Machine-learning estimates, not calculations

cubic Al (110) grown on cubic CsCl (100) was studied in ML-r²SCAN+rVV10 (remark: this method failed a lab check: work of separation), where its W_sep equals 0.4 J/m^2.
Within ML-r²SCAN+rVV10, tetragonal Ir3Si (110) grown on tetragonal BaMoO4 (112) (remark: this method failed a lab check: work of separation) is found to have a W_sep of 1.2 J/m^2.